Neural-network predictions for real and hypothetical materials (not first-principles results).

Pd₅In₃ contact on Si(110), with Sb segregation / ML-r²SCAN / specific interfacial energy: 0.46 J m-2
ScZn12 on 3C-SiC(001) / ML-r²SCAN / specific interfacial energy: 1.89 J m-2